Compound  Symmetry  Functional  Lightness (L*)
MgCu2Ga3  Pmc21  ML-DFT-r2SCAN  89
Ti16Si3GePt2  No. 12  ML-DFT-r2SCAN  79
Mg3Cu2Rh9  No. 71  ML-DFT-r2SCAN  86
YFCr2  No. 123  ML-DFT-r2SCAN  73
AgSn3Se4  I4/mmm  ML-r2SCAN+rVV10  79
GdIn3Ga2Ag  R-3m  ML-DFT-r2SCAN  86
Au2Cu5Si  No. 55  ML-DFT-r2SCAN  84
Y3ZnGa3Ge2  No. 189  ML-DFT-r2SCAN  80
Y5Sc4Ga4  No. 87  ML-DFT-r2SCAN  76
Ca2Ir2Ge3  No. 63  ML-DFT-r2SCAN  71
LaMgIr2Si  No. 129  ML-DFT-r2SCAN  77
Nb2PtZn7  No. 115  ML-DFT-r2SCAN  75